Estimates, from a fitted model

# ML-estimated static dielectric constant; ML-estimated melting point T_m [K]
Ca4LaY3O10, 19.4 2214
AgYMoWO8 (I4_1/a, no. 88), 12.9 1368
K2CaV4Se12, 11.5 1042
Al0.6Y0.4N, 17.5 2185
MnFeS3, 14.8 1199
CaTm6Si7O24, 8.6 2001
HoYO3, 17.1 2531
Pr2Ti3CuSnO12, 39.0 1793